A fitted model's guesses for real and hypothetical materials (not first-principles results)

At the ML-DFT-r2SCAN level, CuPPbC6N6 (P21/c) shows a cohesive energy Ec of 5.35 eV atom⁻¹. According to ML-DFT-r2SCAN, Ba9Al7Ag9Pd4 (R3m) has a cohesive energy Ec of 3.33 eV atom⁻¹. According to ML-r2SCAN+rVV10, (C3H5OP2)(PO3) (Cc) has a cohesive energy Ec of 4.75 eV atom⁻¹. At the ML-r2SCAN+rVV10 level, Au1 Br6 Ge2 I7 Rb2 (P21/m) shows a cohesive energy Ec of 2.54 eV atom⁻¹. According to ML-DFT-r2SCAN, intermetallic NiGa2Al6 (Immm) has a cohesive energy Ec of 3.71 eV atom⁻¹. At the ML-r2SCAN+rVV10 level, V3Ga2N (vanadium gallium nitride) (P4132) shows a cohesive energy Ec of 5.01 eV atom⁻¹. At the ML-DFT-r2SCAN level, In1 O9 Tl2 (R-3m) shows a cohesive energy Ec of 3.08 eV atom⁻¹. According to ML-DFT-r2SCAN, Ba15Ir3Ru2O25 (barium iridium ruthenium oxide) (Immm) has a cohesive energy Ec of 5.37 eV atom⁻¹.